Calculated results with some random noise added

approximate HSE06 run on monoclinic HfO2, first-neighbour pair formed by Zr at a site normally held by Hf and the La-on-Hf substitution finished: binding energy (positive if they attract) (La_Hf(-1) + Zr_Hf(0) → La_Hf–Zr_Hf(-1)) = 0.47 eV
approximate HSE06 run on crystalline InGaZnO4, with Ga and Zn ordered in rows, Al_Zn-Li_Zn complex finished: fixed-charge binding energy for Al_Zn(+1) + Li_Zn(0) → Al_Zn–Li_Zn(+1) = 0.43 eV
approximate r2SCAN run on SiC (P63mc), P_i in the +3 charge state, 4H finished: migration barrier (within the (0 0 1) plane) = 1.87 eV
approximate r2SCAN run on AlAs (F-43m), migration of interstitial N, zinc-blende, charge 0, unpaired electrons: 1 finished: migration barrier (in all three dimensions) = 1.47 eV
approximate r2SCAN run on ZrSiO4 (I41/amd), interstitially diffusing Cr carrying total charge +3, zircon-type, unpaired electrons: 3 finished: kinetic barrier to long-range diffusion (along [0 0 1]) = 1.13 eV
approximate HSE06 run on cassiterite (SnO2), Zn on the Sn site beside F in place of one O atom finished: binding energy when E_F lies at mid-gap = 1.25 eV
approximate r2SCAN run on Al2O3, Cr_int with charge +3, corundum, unpaired electrons: 3 (remark: 1 of the search's elastic bands or relaxations gave no result, which could hide a lower path) finished: rate-limiting migration barrier (along [0 0 1]) = 3.02 eV
approximate HSE06 run on beta-Si3N4, Ge_Si-P_Si complex (remark: Ge_Si–P_Si(-3) has rearranged away from the named sites; some electrons of Ge_Si–P_Si(-3) may be the host's own; Ge_Si–P_Si(-5) has rearranged away from the named sites; some electrons of Ge_Si–P_Si(-5) may be the host's own; Ge_Si–P_Si(-5) may not be converged) finished: -3/-5 charge-state transition energy above the VBM = 5.59 eV
approximate HSE06 run on Si-I, P on Si's site next to interstitial O finished: neutral binding energy = 0.38 eV
approximate HSE06 run on beta-Ga2O3 (C2/m), substitutional F on the O sublattice paired with S replacing an O atom (remark: the host may rearrange around F_O–S_O(+5); F_O–S_O(+5) may not be converged) finished: transition level for +5/+3 relative to the VBM = 0.81 eV
approximate HSE06 run on zinc-blende BN, complex of C replacing a B atom and C substituting for N finished: (+1/0) level measured from the valence band maximum = 0.05 eV
approximate HSE06 run on wurtzite BeO, complex of substitutional B on the Be sublattice and a H atom at an interstitial site finished: energy lowering upon pairing, B_Be(+1) + H_i(-1) → B_Be–H_i(0) = 1.43 eV
approximate HSE06 run on HfZrO4 (Pc), substitutional Sr on the Hf sublattice paired with Ti replacing a Hf atom, an ordered alloy (remark: the host may rearrange around Sr_Hf–Ti_Hf(0)) finished: location of ε(0/-2) above the valence band edge = 1.9 eV
approximate HSE06 run on wurtzite GaN, tin at a gallium site beside cadmium in place of one gallium atom finished: charge-neutral pair binding energy = 3.14 eV
approximate HSE06 run on hexagonal GeO2, complex of Al on the Ge site and Hf at a Ge site (remark: the host may rearrange around Al_Ge–Hf_Ge(+1)) finished: fixed-charge binding energy (q = +1) = 0.21 eV
approximate r2SCAN run on Cu (Fm-3m), zinc hopping via vacancies, fcc, on Cu's site, paired with a vacancy of Cu finished: hopping barrier for long-range diffusion (in all three dimensions) = 0.67 eV